Surrogate-model predictions

With ML-r²SCAN+rVV10, we obtain for nickel monosilicide (011)/titanium trisulfide (001) (remark: this method failed a lab check: work of separation) a work of separation of 0.97 J/m².
Calculations on zirconium(0001)/BaNbO₃(110) with ML-r²SCAN+rVV10 yield a work of separation of 2.62 J/m².
Calculations on V₈N(110)/zinc telluride (110) with ML-r²SCAN+rVV10 (remark: this method failed a lab check: work of separation) yield a work of separation of 2.11 J/m².
With ML-r²SCAN+rVV10, we obtain for dicobalt boride (110)/strontium sulfide (100) (remark: this method failed a lab check: work of separation) a work of separation of 1.35 J/m².
Calculations on nickel germanide (101)/ruthenium(0001) with ML-r²SCAN+rVV10 yield a work of separation of 3.97 J/m².
With ML-r²SCAN+rVV10, we obtain for thulium(101̄1)/HfIr₃(100) a work of separation of 5.04 J/m².
With ML-r²SCAN+rVV10, we obtain for RbTbS₂(101̄4)/lead sulfide (110) a work of separation of 0.52 J/m².
With ML-r²SCAN+rVV10, we obtain for Hf₃Al₃C₅(0001)/tungsten mononitride (101̄0) a work of separation of 3.24 J/m².
Calculations on Pm-3m TiRu(100) on P-6m2 MoC(11-20) with ML-r²SCAN+rVV10 yield a work of separation of 4.62 J/m².
Calculations on LaPb₃(111)/Ti₂InN(0001) with ML-r²SCAN+rVV10 yield a work of separation of 2.77 J/m².
With ML-r²SCAN+rVV10, we obtain for tantalum dioxide (110)/Ba₂HfS₄(001) (remark: this method failed a lab check: work of separation) a work of separation of 1.07 J/m².
With ML-r²SCAN+rVV10, we obtain for Sc₃InN(111)/lanthanum monotelluride (100) a work of separation of 1.41 J/m².